Q: What does ML-HSE06 hybrid DFT give for MnCrFe3S4O4 [I4mm]?
A: The predicted band-gap energy is 0.10 eV.

Task: estimate the ML-HSE06 hybrid DFT result for Ru$_{2}$Ag$_{2}$BaCs$_{5}$S$_{2}$F$_{13}$ [P3, no. 143].
Answer: predicted band-gap energy 1.96 eV